Surrogate-model predictions

Compound & Functional & Remark & Work of separation [J/m²] \\
\hline
Bi$_{2}$Te$_{3}$ (0001)/ScN (100) & estimated r2SCAN+rVV10 & - & 0.46 \\
WSi$_{2}$ (110)/PdHg (110) & estimated r2SCAN+rVV10 & - & 2.76 \\
P63/mmc Ho(10-10) on I4/mmm TiGa3(112) & estimated r2SCAN+rVV10 & - & 2.75 \\
NaRhO$_{2}$ (0001)/Na$_{3}$Sb (0001) & estimated r2SCAN+rVV10 & - & 1.35 \\
Fm-3m Co2FeAl(100) on Fm-3m LiF(100) & estimated r2SCAN+rVV10 & this method failed a lab check: work of separation & 0.97 \\
Sc$_{2}$C (0001)/In (101) & estimated r2SCAN+rVV10 & - & 2.57 \\
NiAl (111)/Mo$_{3}$Ga (111) & estimated r2SCAN+rVV10 & - & 5.06 \\
ThRh$_{3}$ (100)/TiN (100) & estimated r2SCAN+rVV10 & - & 3.81 \\
CrB (111)/TbHg (111) & estimated r2SCAN+rVV10 & - & 3.05 \\
TbHg (100)/ScSe (100) & estimated r2SCAN+rVV10 & - & 1.63 \\
TmMg (110)/Nb$_{5}$Si$_{3}$ (100) & estimated r2SCAN+rVV10 & - & 2.94 \\
P6222 NbSi2(10-10) on P-3m1 AgScSe2(10-10) & estimated r2SCAN+rVV10 & this method failed a lab check: work of separation & 1.54 \\
Pt$_{2}$Si (112)/ThRh$_{3}$ (110) & estimated r2SCAN+rVV10 & - & 4.34 \\
Al (100)/Hf (10$\bar{1}$0) & estimated r2SCAN+rVV10 & - & 3.24 \\
K$_{3}$Bi (0001)/Bi$_{2}$Te$_{2}$S (0001) & estimated r2SCAN+rVV10 & - & 0.42 \\
F-43m CuBr(100) on F-43m AlP(110) & estimated r2SCAN+rVV10 & - & 1.05 \\
P63/mcm Ti5Si3(10-10) on Pmmn CuTe(001) & estimated r2SCAN+rVV10 & - & 1.94 \\
YPt$_{2}$ (111)/HfRu (111) & estimated r2SCAN+rVV10 & - & 3.82 \\
Ag$_{3}$Sn (100)/CuAl (001) & estimated r2SCAN+rVV10 & - & 2.04 \\
TiGe$_{2}$ (111)/Sr$_{2}$NI (10$\bar{1}$4) & estimated r2SCAN+rVV10 & this method failed a lab check: work of separation & 0.98 \\
Ti$_{2}$AlN (0001)/CsCuO (110) & estimated r2SCAN+rVV10 & this method failed a lab check: work of separation & 0.63 \\
P63/mmc Pt2B(10-10) on Pm-3m NdZn(111) & estimated r2SCAN+rVV10 & - & 3.46 \\
Os (10$\bar{1}$0)/Zr$_{5}$Te$_{6}$ (10$\bar{1}$1) & estimated r2SCAN+rVV10 & - & 2.4 \\
NdSe (100)/BP (110) & estimated r2SCAN+rVV10 & this method failed a lab check: work of separation & 1.48 \\